ML-r2SCAN+rVV10, quasi-harmonic to first order predicts that tetragonal GeSi3S8 [P-4] has a r²SCAN orientation-averaged coefficient of linear thermal expansion at room temperature of 9 ppm/K.
ML-DFT-PBEsol gives the (111) surface of cubic Ca3HfO [Pm-3m] a γ_surf of 0.9 J/m².
ML-DFT-HSE06 predicts that rhombohedral BaSiF6 (barium silicofluoride) [R-3m] has a high-frequency dielectric constant of 2.2.
ML-DFT-r2SCAN gives the (221) surface of orthorhombic Na2SnSeS2 [Cmc2_1] a γ_surf of 0.3 J/m².
ML-DFT-r2SCAN predicts that tetragonal Zr4ZnAl5 [P4/mmm] has a plasma frequency of 4.5 eV.
ML-DFT-r2SCAN predicts that hexagonal La2Hf4TiVB16 [P-6m2] has a predicted bandgap energy of 0.0 eV.
ML-DFT-r2SCAN predicts that the Hf3Be/a-HfO2 interface (remark: a learned potential made the glass; this method failed a lab check) has an effective work function of 3.5 eV.
ML-DFT-r2SCAN gives the interface between NbB and BP(110) an areal energy density of the interface of 2.2 J/m².